Estimates, from a fitted model

For each compound: ML-estimated band gap [electron volts]; ML-estimated Young's modulus [GPa]
Nb0.95As0.05Ag7S6 = 1.43 34.8
InSb0.24As0.76 = 0.20 66
AlO2SY = 4.58 201
Pb0.4Sn0.6Se = 0.20 66
Cl5Sn2Tl = 3.69 24.3
GeLaNaS4 = 3.28 43.1
Ba3Te2MoO10 = 3.36 62
Ag9Cs3P4S16 = 2.72 31.2
I4K2Pd (No. 123) = 1.30 14.2
Cu1.96Zn0.792Cd0.198Ge0.28Si0.74Te4 = 1.14 60
AlAuBaF2O3 = 2.71 90
CuF4Rb2 (No. 62) = 3.38 41.4
GeS0.53Se0.47 = 1.36 49.8
La0.98Ce0.02P3O9 = 7.99 76
Cd3Se0.6Te1.4Cl2 = 2.35 34.6
Mn0.61Cd0.39Te = 1.76 37.6
In2Cu0.98Ag0.02S3.5 = 1.43 62
AgCsS3Zr = 1.80 51
MgAl2S3.95Se0.05 = 4.20 93
CdGeTe2 = 0.64 45.9
SiSb0.96Se0.04Te3 = 0.60 35.7
CrLiO6Se2 = 3.12 70
Cd0.76Be0.24S = 2.96 64
Sn0.97V0.03O2 = 3.78 261